ML estimates for possibly hypothetical materials

With ML-r2SCAN+U, we obtain for CoTiSbO6 (Cmm2, no. 35) a compression modulus of 221 GPa.